K3P0.9Hf0.1S4 displays an ML-estimated m_e* of 5.2 m₀.